Machine-learning estimates, not calculations

Q: What does ML-estimated DFT-HSE06 give for the Sc(Ga)–Hf(Ga) pair in gallium nitride?
A: The E_bind (E_F at the VBM, positive if bound) is 0.1 eV.